Machine-learning estimates for possibly hypothetical materials (not simulated directly)

Within ML-r2SCAN+rVV10, the interface between Al (001) and IrO2 (110) (remark: this method failed a lab check) is found to have an ideal work of separation of 3.93 J/m².
the interface between LaPd5 and O-terminated diamond (111) was studied in ML-r2SCAN with HSE06 band edges (remark: this method failed a lab check), where its Schottky barrier height for electrons equals 4.27 eV.
Y2ZrPt2 (P4/mbm) was studied in ML-r2SCAN meta-GGA, where its heat of formation equals -1.01 eV per atom.
Within ML-r2SCAN+rVV10, Cs2InKBr6 (Fm-3m) is found to have an effective hole mass of 2.37 m_e.
monolayer ZrSe2 on Tl(0001) was studied in ML-r2SCAN+rVV10 with HSE06 band edges (remark: this method failed a lab check), where its Schottky barrier height for electrons equals 0.21 eV.
Within ML-r2SCAN meta-GGA, amorphous hafnium lutetium oxide (Lu/(Hf+Lu) = 0.3) (remark: a learned potential made the glass) is found to have a DC dielectric constant of 17.8.
Within ML-r2SCAN meta-GGA, the (111) face of Ca2HoRuO6 (P21/c) is found to have a surface energy of 1.35 J/m².
Within ML-r2SCAN meta-GGA, a neutral B-site vacancy in Co2Be9B (R3m) (B-rich) is found to have a formation energy E_f of 1.53 eV.
Within ML-r2SCAN+rVV10, Sc(0001) on Li3PO4(110) (lithiophosphate structure) (remark: this method failed a lab check) is found to have an ideal work of separation of 0.89 J/m².
Within ML-r2SCAN meta-GGA, amorphous Si50Al31Y19 oxynitride with 23% N (remark: a learned potential made the glass) is found to have an estimated band gap (tail states included) of 3.66 eV.
Within ML-r2SCAN+U, Nd2NiZrO6 (Aea2) (remark: without LO-TO splitting) is found to have a top zone-centre optical mode of 701 cm^-1.
The (110) face of Cr4SnO7 (Pmn21) (from the bulk band edges) was studied in ML-r2SCAN meta-GGA, where its ionization potential equals 4.93 eV.
MnSi on CdSe(0001) was studied in ML-r2SCAN meta-GGA, where its interfacial energy equals 1.92 J/m².
Ta5Mn4Fe (P42/mcm) was studied in ML-r2SCAN meta-GGA, where its ħω_p equals 3.79 eV.
Within ML-r2SCAN meta-GGA, a dilute Ca solute in W (Im-3m) is found to have a solution enthalpy referenced to the pure solute element of 3.91 eV.
MnIrCuSn (C2) was studied in ML-r2SCAN meta-GGA, where its heat of formation equals -0.19 eV per atom.
Within ML-r2SCAN meta-GGA, a dilute W dopant in tin (Sn) (I41/amd) is found to have a solution enthalpy referenced to the pure solute element of 3.08 eV.
the junction between BaSn0.5Ti0.5O3 and La0.5Y0.5ScO3 grown on K0.5Na0.5TaO3(001) was studied in an ML model of a dielectric-dependent hybrid + spin-orbit coupling (remark: this method failed a lab check), where its conduction-band offset (La0.5Y0.5ScO3 minus BaSn0.5Ti0.5O3) equals 1.60 eV.
Zr3Ti on amorphous HfSiO4 was studied in ML-r2SCAN meta-GGA (remark: a learned potential made the glass), where its unrelaxed W_sep equals 3.04 J/m².
Within ML-r2SCAN meta-GGA, the interface between Hf4CuSi4 and Si (001), with B segregation is found to have an interfacial energy of 1.16 J/m².
Within ML-r2SCANh, CaHfTiSi3O11 (P21212) is found to have an estimated band gap Eg of 4.85 eV.
As2Te3 (P-31c) (at 300 K) was studied in ML-r2SCAN+rVV10, where its kL (no isotope scattering) equals 1.28 W m⁻¹ K⁻¹.
Within ML-r2SCAN+rVV10, amorphous HfO2/SrO-doped ZrO2 (12 mol% HfO2 and 7 mol% SrO) (remark: a learned potential made the glass) is found to have a formation energy of -3.67 eV per atom.
Within ML-r2SCAN with HSE06 band edges, a vanadium-for-Cu substitution in Cu2BeSnSe4 (I-4) (in the growth that favours it most) (remark: further charges may be stable) is found to have an E_form (EF at midgap) of 1.75 eV.